Machine-learning estimates, not calculations

Task: estimate the ML-r2SCAN+rVV10 result for Pm-3m LaPd3(100) on Pm-3m Po(100).
Answer: work of separation 1.9 J m-2